Machine-learning estimates, not calculations

| compound | symmetry | system | theory | remark | result |
|---|---|---|---|---|---|
| monoclinic ZrO2 | P21/c | W on Zr's site next to interstitial F | ML-estimated HSE06 hybrid DFT | - | binding energy (positive if they attract) (between neutral defects) 2.6 eV |
| cubic CaF2 | - | pair made of a substitutional Cd impurity at the Ca site and a substitutional W impurity at the Ca site | surrogate HSE06 hybrid DFT | - | binding energy (positive if they attract) (Fermi level at the conduction band's bottom) -0.36 eV |
| HfO4Zr | Pc, no. 7 | pair made of a substitutional La impurity at the Zr site and a substitutional Sc impurity at the Hf site, modeled as an ordered alloy | ML-predicted HSE06 hybrid DFT | shallow levels aren't counted | transition level below conduction band (+1/0) 4.93 eV |
| monoclinic HfO2 | P21/c, no. 14 | pair made of a Hf-on-O antisite defect and a substitutional Ni impurity at the Hf site | ML-predicted HSE06 hybrid DFT | - | binding energy (positive if they attract) (Hf_O(-1) + Ni_Hf(-2) → Hf_O–Ni_Hf(-3)) 2.24 eV |